Properties predicted by machine learning for materials that may not exist:

ML-r2SCAN predicts that Sc2Zn6Si3 in P-62m has a unscreened plasma energy of free electrons of 2.34 eV.